Please note that all values here are machine-learned estimates of the indicated method's results, not actual calculations or measurements. Some random noise has been added.

The value we adopt for the estimated HSE06 pair dissociation energy (energy needed to split the neutral pair into isolated neutral defects) of SiGe with Fe at an interstitial site sitting right next to the C-on-Si substitution is about 0.8 eV.
Estimated HSE06 | one Ag atom in place of a host Ga atom immediately neighbouring one Fe atom in an interstitial position in InGaAs2 (P-4m2) | binding energy (drop in energy from two distant neutral defects to one neutral pair) | 1.6 eV
In estimated HSE06, the pair binding energy associated with a defect pair in zinc-blende ZnSe with a vacancy on the Se sublattice next to Zr on the Zn sublattice (remark: all defects neutral) is about 1.2 eV.
Q: What is the estimated r2SCAN+rVV10 relaxed work of separation for a layer of Mg(0001) on a substrate of NbC(001) (rock salt structure) with 3.6 H atoms per square nanometre sandwiched between them (remark: this method has passed no lab check, and failed one on pairs that react)? A: 1.66 J/m2.
The short answer is that the estimated HSE06 defect binding energy (pair and separate parts all uncharged, positive means bound) for one Zr atom in place of a host Mo atom with Si at a site normally held by S as its nearest neighbour in bulk 2H-MoS2 is 0.69 eV.
Q: What is the estimated r2SCAN+rVV10 relaxed interfacial work of separation for Cu(001)/Al-ended 211 MAX-type V2AlC(0001) with 12.9 atoms of O per square nanometre between film and substrate (remark: this method has passed no lab check, and failed one on pairs that react)? A: 0.92 J/m2.
Here the segregation energy for substitutional Bi at the Y3Si5 (AlB2 type with ordered vacancies)/Ge(001) interface (remark: an idealized interface) is given by estimated r2SCAN as about -1.8 eV.
Estimated pairing energy (isolated neutral defects minus neutral pair, positive if bound) for SiGe (F-43m) with Ga substituting for Si sitting right next to Bi occupying one Si site (estimated HSE06): 1.2 eV.
